ML-r2SCAN meta-GGA predicts that Sn7Pd2Ba3 in Cmm2, No. 35 has a reflectance (450 nm) of 49.1 %. ML-r2SCAN meta-GGA gives Rh8VHf5Y15N3 in P-4m2, No. 115 a reflectance (450 nm) of 44.1 %.